Q: What does ML-r2SCAN+rVV10 with HSE06 band edges give for a HoMg(100) [Pm3̄m]/cadmium telluride (110) [F4̄3m] Schottky contact (remark: this method failed a lab check; 4f levels left out)?
A: The Schottky barrier to the conduction band is 0.07 eV.

Q: What does ML-r2SCAN+rVV10 with HSE06 band edges give for P63/mmc Re(10-11) on Cmc21 BaZnF4(010) (remark: this method failed a lab check)?
A: The Schottky barrier to the conduction band is 1.57 eV.

Q: What does ML-r2SCAN+rVV10 with HSE06 band edges give for a tungsten mononitride (0001) [P6̄m2]/nickel chloride (0001) [R3̄m] Schottky contact (remark: this method failed a lab check)?
A: The Schottky barrier to the conduction band is 1.49 eV.

Task: estimate the ML-r2SCAN+rVV10 with HSE06 band edges result for P63/mmc NiAs(10-10) on I-42m Cu2WS4(001) (remark: this method failed a lab check).
Answer: Schottky barrier to the conduction band 0.82 eV

Q: What does ML-r2SCAN+rVV10 with HSE06 band edges give for a Ba₃SnO(110) [Pm3̄m]/RbSmSe₂(0001) [R3̄m] Schottky contact, fit 2 (remark: this method failed a lab check; 4f levels left out)?
A: The Schottky barrier to the conduction band is 0.49 eV.

Q: What does ML-r2SCAN+rVV10 with HSE06 band edges give for a hafnium(0001) [P6₃/mmc]/Ba₃P₂O₈(011̄5) [R3̄m] Schottky contact, fit 2 (remark: this method failed a lab check)?
A: The Schottky barrier to the conduction band is 1.94 eV.

Task: estimate the ML-r2SCAN+rVV10 with HSE06 band edges result for Cmcm Pd3Te2(010) on F-43m GaP(110) (remark: this method failed a lab check).
Answer: Schottky barrier to the conduction band 1.38 eV

Q: What does ML-r2SCAN+rVV10 with HSE06 band edges give for a tantalum nitride (101̄0) [P6̄m2]/lead telluride (111) [Fm3̄m] Schottky contact (remark: this method failed a lab check)?
A: The Schottky barrier to the conduction band is 0.63 eV.

Task: estimate the ML-r2SCAN+rVV10 with HSE06 band edges result for Fm-3m HfN(100) on P63/mmc Al5C3N(0001) (remark: this method failed a lab check).
Answer: Schottky barrier to the conduction band 0.14 eV

Task: estimate the ML-r2SCAN+rVV10 with HSE06 band edges result for a titanium nitride (100) [Fm3̄m]/BiTaPt₄(010) [Pnna] Schottky contact (remark: this method failed a lab check).
Answer: Schottky barrier to the conduction band 0.33 eV

Task: estimate the ML-r2SCAN+rVV10 with HSE06 band edges result for P21/m ZrTe3(001) on P4mm BaTiO3(100) (remark: this method failed a lab check).
Answer: Schottky barrier to the conduction band 1.61 eV

Task: estimate the ML-r2SCAN+rVV10 with HSE06 band edges result for a titanium nitride (100) [Fm3̄m]/yttrium disilicate (110) [C2/m] Schottky contact (remark: this method failed a lab check).
Answer: Schottky barrier to the conduction band 1.70 eV

Q: What does ML-r2SCAN+rVV10 with HSE06 band edges give for a palladium(110) [Fm3̄m]/titanium dioxide (110) [P4₂/mnm] Schottky contact (remark: this method failed a lab check)?
A: The Schottky barrier to the conduction band is 0.61 eV.

Task: estimate the ML-r2SCAN+rVV10 with HSE06 band edges result for an YAg(110) [Pm3̄m]/gold(I) iodide (001) [P4₂/ncm] Schottky contact (remark: this method failed a lab check).
Answer: Schottky barrier to the conduction band 1.35 eV

Task: estimate the ML-r2SCAN+rVV10 with HSE06 band edges result for a Cu₂SnTe₃(010) [Imm2]/silicon nitride (101̄0) [P31c] Schottky contact (remark: this method failed a lab check).
Answer: Schottky barrier to the conduction band 4.23 eV

Q: What does ML-r2SCAN+rVV10 with HSE06 band edges give for a thorium monotelluride (100) [Pm3̄m]/xenon(100) [Fm3̄m] Schottky contact (remark: this method failed a lab check)?
A: The Schottky barrier to the conduction band is 2.26 eV.

Task: estimate the ML-r2SCAN+rVV10 with HSE06 band edges result for a gold(110) [Fm3̄m]/boron subarsenide (101̄1) [R3̄m] Schottky contact (remark: this method failed a lab check).
Answer: Schottky barrier to the conduction band 1.85 eV

Q: What does ML-r2SCAN+rVV10 with HSE06 band edges give for a nickel monoboride (111) [Cmcm]/lithium hydride (100) [Fm3̄m] Schottky contact (remark: this method failed a lab check)?
A: The Schottky barrier to the conduction band is 1.74 eV.

Q: What does ML-r2SCAN+rVV10 with HSE06 band edges give for a nickel monosilicide (001) [Pnma]/tantalum(V) nitride (001) [Cmcm] Schottky contact (remark: this method failed a lab check)?
A: The Schottky barrier to the conduction band is 0.12 eV.

Task: estimate the ML-r2SCAN+rVV10 with HSE06 band edges result for an aluminum(110) [Fm3̄m]/lutetium stannate (110) [Fd3̄m] Schottky contact (remark: this method failed a lab check).
Answer: Schottky barrier to the conduction band 0.69 eV

Q: What does ML-r2SCAN+rVV10 with HSE06 band edges give for an actinium dihydride (110) [Fm3̄m]/aluminum niobate (001) [C2/m] Schottky contact (remark: this method failed a lab check)?
A: The Schottky barrier to the conduction band is 0.17 eV.

Task: estimate the ML-r2SCAN+rVV10 with HSE06 band edges result for a Nb₂Se(001) [C2/m]/scandium borate (101̄1) [R3̄c] Schottky contact (remark: this method failed a lab check).
Answer: Schottky barrier to the conduction band 1.72 eV

Q: What does ML-r2SCAN+rVV10 with HSE06 band edges give for an aluminum(100) [Fm3̄m]/barium antimonate (112̄0) [P3̄1m] Schottky contact (remark: this method failed a lab check)?
A: The Schottky barrier to the conduction band is 0.37 eV.

Q: What does ML-r2SCAN+rVV10 with HSE06 band edges give for a LiGa(111) [Fd3̄m]/cadmium selenide (110) [F4̄3m] Schottky contact, fit 3 (remark: this method failed a lab check)?
A: The Schottky barrier to the conduction band is -0.13 eV.